{"compound": "In4Be5Li6Br20", "space_group": "C2/m, No. 12", "method": "ML-HSE06", "predicted band gap [eV]": 4.02}
{"compound": "Ga4HgSb4Te", "space_group": "R3m, No. 160", "system": "Mg in an interstitial position (Mg_i)", "method": "an ML model of the study of a defect (r2SCAN, against HSE06's band edges)", "remark": "further charges may be stable", "defect formation energy (DFE) with E_F at the center of the band gap, under defect-favoring growth conditions [eV]": 1.68}
{"compound": "tetragonal ZnP2(001) covered by tetragonal SrMoO4(101)", "method": "ML-r2SCAN+rVV10 with HSE06 band edges", "valence band offset (SrMoO4 relative to ZnP2) [eV]": -3.07}
{"compound": "Hf2Ni/H-terminated diamond(001)", "method": "ML-r2SCAN with HSE06 band edges", "remark": "this method failed a lab check", "electron barrier height [eV]": 4.47}